Output of a DFT surrogate for known or invented materials (not calculations)

We ran ML-r2SCAN+rVV10 on glassy In₀.₄₆Ga₀.₃₁Zn₀.₂₃O₁.₃₈₅ (remark: a learned potential made the glass) and found that its mass density is 6.15 g/cm³.
When a Sr₀.₅Pb₀.₅Hf₀.₅Sn₀.₅O₃/BaSnₓGe₁₋ₓO₃ (x = 0.5) heterostructure, coherently strained to (001)-oriented AgTaO₃ is calculated with an ML model of a dielectric-dependent hybrid + SOC (remark: this method failed a lab check), the conduction band step from Sr₀.₅Pb₀.₅Hf₀.₅Sn₀.₅O₃ to BaSn₀.₅Ge₀.₅O₃ is -3.07 eV.
When HgSiN (P-3m1) is calculated with ML-r2SCAN+rVV10, the ħω_p is 4.46 eV.
We ran ML-hybrid DFT (HSE06) on Tl₂WSe₄ (C2, no. 5) and found that its high-frequency dielectric constant is 7.64.